A fitted model's guesses for materials that may not exist.

formula & symmetry & functional & remark & result \\
\hline
amorphous As19Sb14Ga47Se20 & - & ML-r2SCAN+rVV10 & a learned potential made the glass & formation energy per atom (E_form) -0.22 eV per atom \\
orthorhombic RbUTaO6 (011) surface & Imma & an ML model of the study of adsorption in HSE06 (starting from r2SCAN's structures) & - & adsorption energy E_ads of NH3 calculated with the HSE06 hybrid functional -1.19 eV \\
monoclinic DyV3O9 & P21/m & ML-r²SCAN & - & elastic shear modulus 34.0 GPa \\
trigonal LaNi23SnPt3 & P-3 & ML-r²SCAN & - & electron-phonon resistivity at 300 K 17.6 μΩ cm \\